Machine-learning estimates, not calculations

Compound, Space group, Case, Method, Remark, Result
monoclinic ZrO2, P21/c, Sr on Zr's site next to a vacancy of Zr, surrogate DFT-HSE06, -, complex binding energy for (Sr_Zr–v_Zr)⁰ from Sr_Zr⁰ + v_Zr⁰ (> 0 is attractive) 1.67 eV
ferroelectric orthorhombic HfO2, -, Be atom occupying a Hf lattice site neighboring Cu at an interstitial site (Be_Hf–Cu_i), ML-predicted DFT-HSE06, -, complex binding energy for (Be_Hf–Cu_i)⁰ from Be_Hf⁻² + Cu_i⁺² (> 0 is attractive) 2.36 eV
diamond cubic Si, Fd-3m, "interstitial O next to interstitial vanadium (V, which isn't a vacancy)", ML-estimated DFT-HSE06, shallow levels aren't counted, (+1/0) CTL above the VBM 1.1 eV
wurtzite GaN, -, La atom occupying a Ga lattice site neighboring a Ga interstitial (La_Ga–Ga_i), ML-DFT-HSE06, -, complex binding energy for (La_Ga–Ga_i)⁺¹ from La_Ga⁰ + Ga_i⁺¹ (> 0 is attractive) 0.46 eV
diamond-cubic C, Fd-3m, "Cr diffusing interstitially, charge state 0", estimated DFT-HSE06, -, migration barrier 2.56 eV
3C-SiC, F-43m, Be atom occupying a Si lattice site neighboring a Sc atom occupying a Si lattice site (BeSi–ScSi), estimated DFT-HSE06, -, complex binding energy for (Be_Si–Sc_Si)⁻² from Be_Si⁻¹ + Sc_Si⁻¹ (> 0 is attractive) -0.04 eV
monoclinic ZnGaInO4, P2/m, "Mn atom occupying an In lattice site neighboring a Sn atom occupying an In lattice site (MnIn–SnIn), modeled as an ordered alloy", ML-estimated DFT-HSE06, -, "complex binding energy for n-type limit, EF = Ec (> 0 is attractive) 0 eV"
HfZrO4, Pc, "Ge on Zr's site next to S on O's site, an ordered alloy", ML-DFT-HSE06, -, complex binding energy for neutral defects (> 0 is attractive) 1.33 eV
α-Al2O3, -, C atom occupying an Al lattice site neighboring Cu at an interstitial site (C_Al–Cu_i), ML-DFT-HSE06, shallow levels aren't counted, (-3/-4) CTL below the CBM 0.84 eV
cubic GaAs, -, Hf atom occupying a Ga lattice site neighboring a Sn atom occupying a Ga lattice site (HfGa–SnGa), ML-predicted DFT-HSE06, -, complex binding energy for (Hf_Ga–Sn_Ga)⁰ from Hf_Ga⁺¹ + Sn_Ga⁺¹ + 2 e⁻ (> 0 is attractive) -0.26 eV
wurtzite AlN, P63mc, O on N's site next to Si on N's site, ML-estimated DFT-HSE06, shallow levels aren't counted, (0/-2) CTL above the VBM 5.38 eV
bixbyite In2O3, -, Nb atom occupying an In lattice site neighboring a S atom occupying an O lattice site (NbIn–SO), surrogate DFT-HSE06, shallow levels aren't counted, (+4/+2) CTL above the VBM 1.01 eV